Estimated by a model fitted to DFT

When the (Zr_Si + Crᵢ) complex in low quartz (silicon(IV) oxide) is calculated with ML-predicted DFT-HSE06, the Eb (positive means attraction) for Zr_Si[0] + Crᵢ[-] -> (Zr_Si–Crᵢ)[-] is 1 eV.

When the (Ag_C + Fᵢ) complex in 4H-carborundum is calculated with ML-predicted DFT-HSE06 (remark: shallow levels aren't counted), the (2+/+) double donor level above the valence band is 0.5 eV.

We ran ML-predicted DFT-HSE06 on the (P_Ga + Zr_Ga) complex in wurtzite gallium mononitride and found that its Eb (positive means attraction) for neutral pair from neutral constituents is 0.64 eV.

We ran ML-predicted DFT-HSE06 on the (Se_O + V_O) complex in bixbyite indium sesquioxide (Ia3̄) (remark: shallow levels aren't counted) and found that its (8+/6+) transition level above the valence band is 0.06 eV.

We ran ML-predicted DFT-r2SCAN on diffusion of the P_O-V_O complex in rhombohedral aluminium oxide (R3̄c) (corundum, q = +1) and found that its migration barrier is 2.8 eV.

When the (Ag_Zn + V_O) complex in zincite (zinc monoxide) is calculated with ML-estimated DFT-HSE06 (remark: shallow levels aren't counted), the (2+/+) double donor level above the valence band is 0.17 eV.

When Cr migration by the interstitial mechanism in HfO2 (Pca21) (polar orthorhombic, charge +2) is calculated with ML-predicted DFT-r2SCAN, the migration barrier is 2.64 eV.

We ran ML-DFT-HSE06 on the (In_Ga + Li_Ga) complex in zincblende gallium monoarsenide (F4̄3m) and found that its Eb (positive means attraction) for EF at the CBM is -0.02 eV.

We ran estimated DFT-HSE06 on In on Si's site next to Pd on Si's site in diamond cubic Si (Fd-3m) and found that its Eb (positive means attraction) for In_Si[-] + Pd_Si[0] -> (In_Si–Pd_Si)[-] is 0.59 eV.

We ran ML-predicted DFT-HSE06 on the (Cd_Al + P_N) complex in w-aluminium nitride (remark: shallow levels aren't counted) and found that its (+/0) donor level above the valence band is 1.36 eV.

When a substitutional beryllium impurity at the gallium site complexed with vanadium in an interstitial position in monoclinic gallia is calculated with ML-estimated DFT-HSE06 (remark: shallow levels aren't counted), the (+/0) donor level above the valence band is 3.76 eV.

We ran ML-DFT-HSE06 on the (Ga_Si + Coᵢ) complex in tetragonal hafnium(IV) silicate (I4₁/amd) (remark: shallow levels aren't counted) and found that its (+/0) donor level above the valence band is 3.49 eV.